Values estimated by a neural network for materials that may not exist (not simulated directly)

ML-DFT-LDA run on NdNi₂In(100) slab (Pmma) finished: specific surface energy = 1.41 J/m^2